Estimates, from a fitted model

Columns: ML-estimated lattice parameter a [Å]; ML-estimated formation enthalpy [eV/atom]; ML-estimated heat conductivity [W/(cm K)]
Li₀.₀₉Ag₀.₉₁GaSe₂ [I-42d, tetragonal] = 6.034, -0.55, 0.0074
La0.644Pr0.056Y0.25Nd0.05AlO3 [R-3c] = 5.908, -3.71, 0.0455
Lu2ZnS4 [Fd-3m] = 10.70, -1.90, 0.0304
KTa(TeO₃)₃ [P-6c2, hexagonal] = 7.74, -1.77, 0.0121
Eu₃Ag₂Ge₂Te₈ [I-43d, cubic] = 9.99, -0.84, 0.0067
VCoSi₃ [I4mm, tetragonal] = 4.009, -0.41, 0.133
PrSiRh [P-62m, hexagonal] = 6.239, -1.00, 0.085
Cu₀.₅₁Zn₀.₄₉Cr₂Se₄ [Fd-3m, cubic] = 10.88, -0.70, 0.0243
GdPtCu₂ [Fm-3m, cubic] = 5.884, -0.51, 0.248
Ta₀.₈₁Co₀.₉₅Ni₀.₀₅Sb [F-43m, cubic] = 6.99, -0.30, 0.0344
TiLa₀.₆₃Ba₀.₃₇O₃ [Pm-3m, cubic] = 3.843, -3.51, 0.070
Zn₀.₄₄Fe₀.₅₆S [P6₃mc, hexagonal] = 3.965, -0.74, 0.0363
GdBiTe [P4/nmm, tetragonal] = 4.345, -1.17, 0.116
Hf2InAu2 [P42/mnm] = 6.99, -0.53, 0.148
LiTmAg₂P₂ [P-3m1, trigonal] = 4.869, -0.71, 0.0178
Cs₃CdCl₅ [I4/mcm, tetragonal] = 9.76, -2.04, 0.0058